Machine-learning estimates, not calculations

Q: What does estimated HSE06 give for Sn on Si's site next to a vacancy of C in 4H-SiC?
A: The binding energy for all-neutral constituents is 1.66 eV.